Surrogate-model predictions

{"compound": "HfO2", "space_group": "Pca21", "system": "Ni-on-Hf substitution next to a single N interstitial", "method": "estimated HSE06", "binding energy evaluated at the conduction band's bottom [eV]": 0.07}